Machine-learning estimates, not calculations

| compound | method | interface separation energy [J m-2] |
|---|---|---|
| NbSe₂(0001) [P6₃/mmc] on Ti₅Al₂C₃(0001) [R-3m] | ML-predicted r²SCAN+rVV10 | 3.2 |